Rough figures, taken from calculations and perturbed at random

Within approximate HSE06, substitutional tantalum on the hafnium site next to substitutional lanthanum on the hafnium site in m-HfO<sub>2</sub> is found to have a binding energy (positive if they attract) (La_Hf(-1) + Ta_Hf(+1) → La_Hf–Ta_Hf(0)) of 0.34 eV.
Substitutional titanium on the gallium site next to substitutional chlorine on the oxygen site in β-Ga<sub>2</sub>O<sub>3</sub> (space group C2/m, #12) was studied in approximate HSE06, where its binding energy (positive if they attract) (Cl_O(+1) + Ti_Ga(0) → Cl_O–Ti_Ga(+1)) equals -0.3 eV.
Within approximate HSE06, substitutional nitrogen on the carbon site next to substitutional arsenic on the silicon site in 4H-SiC (space group P6<sub>3</sub>mc, #186) is found to have a binding energy (positive if they attract) (As_Si(+1) + N_C(+1) → As_Si–N_C(+2)) of -1.22 eV.
Substitutional fluorine on the oxygen site next to substitutional aluminum on the tin site in rutile SnO<sub>2</sub> (space group P4<sub>2</sub>/mnm, #136) was studied in approximate HSE06, where its binding energy (positive if they attract) (between neutral defects) equals 3.05 eV.
Mg on Si's site next to Mg on Si's site in β-Si3N4 (space group P63/m) was studied in approximate HSE06 (remark: the host may rearrange around Mg_Si–Mg_Si(0)), where its binding energy (positive if they attract) (Mg_Si(0) + Mg_Si(0) → Mg_Si–Mg_Si(0)) equals 2.52 eV.
Substitutional nitrogen on the oxygen site next to substitutional magnesium on the copper site in cuprite (Cu<sub>2</sub>O) was studied in approximate HSE06 (remark: Mg_Cu–N_O(+1) has rearranged away from the named sites), where its binding energy (positive if they attract) (Mg_Cu(+1) + N_O(0) → Mg_Cu–N_O(+1)) equals 0.35 eV.
Within approximate HSE06, substitutional lithium on the zinc site next to substitutional aluminum on the zinc site in ZnGaInO<sub>4</sub> (space group P2/m, #10) (ordered mixed crystal) is found to have a binding energy (positive if they attract) (Al_Zn(+1) + Li_Zn(-1) → Al_Zn–Li_Zn(0)) of 0.75 eV.
Within approximate HSE06, Cd on Ga's site next to Mg on Ga's site in wurtzite GaN (space group P63mc) is found to have a binding energy (positive if they attract) (Cd_Ga(0) + Mg_Ga(-1) → Cd_Ga–Mg_Ga(-1)) of 0.43 eV.
Within approximate HSE06, C on Si's site next to a vacancy of Si in alpha-quartz SiO2 (space group P3221) (remark: C_Si–v_Si(0) may not be converged; C_Si–v_Si can rearrange into a lower defect) is found to have a binding energy (positive if they attract) (C_Si(0) + v_Si(0) → C_Si–v_Si(0)) of 0.65 eV.
N on Se's site next to N on Se's site in 2H-WSe2 (space group P63/mmc) was studied in approximate HSE06, where its binding energy (positive if they attract) (between neutral defects) equals 0.16 eV.
Substitutional lithium on the magnesium site next to substitutional boron on the magnesium site in periclase (MgO) was studied in approximate HSE06, where its binding energy (positive if they attract) (B_Mg(+1) + Li_Mg(-1) → B_Mg–Li_Mg(0)) equals 0.8 eV.
The lithium interstitial next to a tin substitutional in diamond-cubic Ge was studied in approximate HSE06, where its binding energy (positive if they attract) (Fermi level at mid-gap) equals -0.29 eV.
F on O's site next to Hf on La's site in hexagonal La2O3 (space group P-3m1) was studied in approximate HSE06, where its binding energy (positive if they attract) (Fermi level at the conduction band's bottom) equals 0.64 eV.
An indium substitutional next to a germanium substitutional in diamond cubic Si was studied in approximate HSE06 (remark: Ge_Si–In_Si(0) may not be converged), where its binding energy (positive if they attract) (between neutral defects) equals 0.14 eV.
O on N's site next to interstitial H in Si2N2O (space group Cmc21) was studied in approximate HSE06, where its binding energy (positive if they attract) (between neutral defects) equals 4.17 eV.
A sulfur vacancy next to a sulfur vacancy in molybdenite (MoS<sub>2</sub>) (space group P6<sub>3</sub>/mmc, #194) was studied in approximate HSE06, where its binding energy (positive if they attract) (v_S(0) + v_S(0) → v_S–v_S(0)) equals -0.26 eV.